A fitted model's guesses for known or invented materials (not simulated directly).

We ran ML-r2SCAN+rVV10 on CH$_3$N$_2$ORb in Pbca, #61 and found that its formation energy is -0.73 eV/atom. When Tl(10$\bar{1}$0)/WS$_2$ monolayer is calculated with ML-r2SCAN+rVV10 with HSE06 band edges (remark: this method failed a lab check), the electron barrier is 0.32 eV.